Approximate values: calculated results with some random noise added.

Note on Li_i at the Ge/Si(001) heterointerface (1.69×10¹⁴ per cm²): segregation energy (from the interior of Si) with approximate r2SCAN is 0.00 eV.
Density functional theory with approximate r²SCAN (VASP, on a learned potential's structure, cutoff ev: 450, mesh ang: 32, semicore: True) puts the segregation energy per defect for a (11-23) grain boundary in Ru with S in hole 2 at about -2.73 eV.
Approximate r2SCAN | the interface between crystalline VC and amorphous HfSiO4, with 7 interfacial O atoms per nm² (remark: a learned potential made the glass) | unrelaxed work of separation | 1.4 J/m²
The approximate dielectric-dependent hybrid + SOC result for the hole barrier from the first layer into the second of the KTa0.5Nb0.5O3/Sr0.5Ca0.5SnO3 heterojunction, strained to SrTiO3 (001) is 0.49 eV.
We consider the amorphous Ti0.50(Si,Ge)0.50 contact to Si0.5Ge0.5 with As substituted for Ge at film site 24 (neighbours: 7 Ti, wide sample 6), for which the approximate r²SCAN (VASP, relaxed, k points: 3) shift of the electron barrier is about 0.05 eV.
Note on the O–Se complex (O_As–Se_As) in gallium(III) arsenide: binding energy (positive if they attract) (O_As(+1) + Se_As(+1) → O_As–Se_As(+2)) with approximate r2SCAN is about 0.0 eV.
The table lists the approximate HSE06 + SOC hole barrier from the first layer into the second for the Ge0.9375Sn0.0625/In0.375Ga0.625P heterojunction, strained to Ge (110) as 1.17 eV.
With approximate HSE06, the binding energy (positive if they attract) (Fermi level at the conduction band's bottom) for the Cl–vacancy complex (Cl_O–V_Cu) in dicopper oxide (#224) (remark: the host may rearrange around Cl_O(-1)) is about 0.33 eV.
We consider the Ni impurity in Ag at T = 800 K, for which the approximate r2SCAN free energy of segregation to grain boundaries is -0.02 eV.
The value we adopt for the approximate r2SCAN unrelaxed work of separation of the interface between crystalline Ir and amorphous ZrO2, with 7 interfacial O atoms per nm² (remark: a learned potential made the glass) is about 2.1 J/m².
